Surrogate-model predictions

1. rutile GeO<sub>2</sub> [P4<sub>2</sub>/mnm], silver substitutional on germanium paired with a copper substitutional on germanium: ML-predicted HSE06 hybrid DFT binding energy for (Ag<sub>Ge</sub>-Cu<sub>Ge</sub>)<sup>3-</sup> from Ag<sub>Ge</sub><sup>-</sup> + Cu<sub>Ge</sub><sup>2-</sup> (positive = bound) 0.21 eV
2. 4H-SiC, indium substitutional on silicon paired with an oxygen substitutional on carbon: ML-estimated HSE06 hybrid DFT binding energy for (In<sub>Si</sub>-O<sub>C</sub>)<sup>-</sup> from In<sub>Si</sub><sup>-</sup> + O<sub>C</sub><sup>0</sup> (positive = bound) 1.15 eV
3. monoclinic HfO<sub>2</sub> [P2<sub>1</sub>/c], boron substitutional on hafnium paired with a lanthanum substitutional on hafnium: ML-predicted HSE06 hybrid DFT binding energy for (B<sub>Hf</sub>-La<sub>Hf</sub>)<sup>2-</sup> from B<sub>Hf</sub><sup>-</sup> + La<sub>Hf</sub><sup>-</sup> (positive = bound) 0.7 eV
4. diamond cubic Si [Fd-3m], interstitial chlorine paired with interstitial lithium: ML-estimated HSE06 hybrid DFT binding energy for neutral pair from neutral constituents (positive = bound) 0.68 eV
5. β-Ga<sub>2</sub>O<sub>3</sub> [C2/m], germanium substitutional on gallium paired with interstitial sodium: ML-HSE06 hybrid DFT binding energy for (Ge<sub>Ga</sub>-Na<sub>i</sub>)<sup>0</sup> from Ge<sub>Ga</sub><sup>+</sup> + Na<sub>i</sub><sup>+</sup> + 2 e⁻ (positive = bound) -0.05 eV
6. monoclinic ZrO<sub>2</sub>, oxygen monovacancy paired with interstitial cobalt: ML-predicted HSE06 hybrid DFT binding energy for (V<sub>O</sub>-Co<sub>i</sub>)<sup>2-</sup> from V<sub>O</sub><sup>-</sup> + Co<sub>i</sub><sup>-</sup> (positive = bound) 1.12 eV
7. wurtzite GaN [P63mc], Zn on Ga's site next to interstitial Cr: estimated HSE06 hybrid DFT binding energy for (Zn<sub>Ga</sub>-Cr<sub>i</sub>)<sup>+</sup> from Zn<sub>Ga</sub><sup>-</sup> + Cr<sub>i</sub><sup>2+</sup> (positive = bound) 1.6 eV